crystal; space group; case; functional; remark; ε(0/−1) − Ev [eV]
monoclinic PbMnO3; C2/c, #15; Cl substitutional on O; ML-HSE; further charges may be stable; 1.87
monoclinic ordered HgAs1.5P0.5; P21, #4; O substitutional on P; ML-HSE; further charges may be stable; 0.51
Li6NCl3; Ibca; interstitial Cl; ML-DD-RSH-CAM; further charges may be stable; 2.40
tetragonal ordered Ge0.25Si0.75; P-4m2, #115; Al substitutional on Ge; ML-r2SCAN with HSE06 band edges; further charges may be stable; 0.02
trigonal Na2ScInO4; P-3m1, #164; F substitutional on O; ML-HSE; further charges may be stable; 4.26
trigonal BaCu2SnS4; P3121, #152; Ag substitutional on Sn; ML-r2SCAN with HSE06 band edges; further charges may be stable; 0.53
SrSiO3; P-1; Sn on Si's site; ML-HSE; further charges may be stable; 4.94
cubic Ti3N4; I-43d, #220; N interstitial; ML-r2SCAN with HSE06 band edges; further charges may be stable; 0.49
CsCdBr3; P63/mmc; Zr on Br's site; ML-r2SCAN+rVV10 with HSE06 band edges; further charges may be stable; 3.03
tetragonal CaMoO4; I41/a, #88; H interstitial; ML-HSE; further charges may be stable; 4.71
orthorhombic Tm2SO6; P212121, #19; Mn substitutional on S; ML-r2SCAN with HSE06 band edges; "further charges may be stable; 4f levels left out"; 2.51
Na14Cd2O9; P-3; Na on Cd's site; ML-HSE; further charges may be stable; 0.99